ML estimates for possibly hypothetical materials

Fe₂O(AsO₄) (space group I4₁/amd) by ML-r²SCAN → estimated band gap E_g 0.00 eV
Pd(111) deposited on LaPO₄(010) by ML-r²SCAN+rVV10 with HSE06 band edges → barrier height Φ_Bn 4.29 eV